{"formula": "BiRh4La2P3", "sg": "R-3m", "xc": "ML-r2SCAN", "plasma frequency [eV]": 3.37}
{"formula": "BaNaAsOsN", "sg": "P-1", "xc": "ML-r2SCAN", "plasma frequency [eV]": 2.23}
{"formula": "InNbHfC", "sg": "P-6m2", "xc": "an ML model of the bands' velocities (r2SCAN, with PBEsol's spin-orbit correction)", "intraband plasma energy at the r2SCAN level [eV]": 3.16}
{"formula": "Al3Au8Ag2", "sg": "Cmmm", "xc": "ML-r2SCAN", "plasma frequency [eV]": 6.33}
{"formula": "ordered W1.5Mo1.5Te4", "sg": "R3", "xc": "ML-r2SCAN", "plasma frequency [eV]": 0.64}
{"formula": "CoTlS3", "sg": "Pm-3m", "xc": "ML-r2SCAN+rVV10", "plasma frequency [eV]": 2.52}
{"formula": "Zn2NiIr3Pd3Au", "sg": "Pm", "xc": "ML-r2SCAN", "plasma frequency [eV]": 3.88}
{"formula": "Sn3InNi4La2", "sg": "P-4m2", "xc": "ML-r2SCAN", "plasma frequency [eV]": 4.00}
{"formula": "KSc5Co4Si18Rh4", "sg": "P3m1", "xc": "ML-r2SCAN", "plasma frequency [eV]": 3.12}
{"formula": "MoReOsB6", "sg": "Ama2", "xc": "ML-r2SCAN", "plasma frequency [eV]": 4.10}
{"formula": "MgSi5Rh6", "sg": "Immm", "xc": "ML-r2SCAN", "plasma frequency [eV]": 4.56}
{"formula": "ordered B2Sn0.5Ge0.5", "sg": "Pmc21", "xc": "ML-r2SCAN", "plasma frequency [eV]": 3.69}
{"formula": "VSi5", "sg": "P6322", "xc": "ML-r2SCAN", "plasma frequency [eV]": 3.48}
{"formula": "Ba6Ca5La9Zn10", "sg": "Pmma", "xc": "ML-r2SCAN", "plasma frequency [eV]": 1.51}
{"formula": "Ga2Rh3Mg3B", "sg": "P-62m", "xc": "ML-r2SCAN", "plasma frequency [eV]": 3.83}
{"formula": "Hf3Ga5Cu6Si6Pt", "sg": "C2/m", "xc": "ML-r2SCAN", "plasma frequency [eV]": 3.53}